Calculated results with some random noise added

Calculations on a nearest-neighbor pair of substitutional P on the Si sublattice and substitutional Ge on the Si sublattice in 4H-SiC (P63mc) with approximate HSE06 yield a neutral-state association energy of -0.18 eV.

Calculations on the In_Ga-H_i pair in hexagonal GaN with approximate HSE06 yield a pair binding energy (In_Ga(0) + H_i(+1) → In_Ga–H_i(+1)) of -0.06 eV.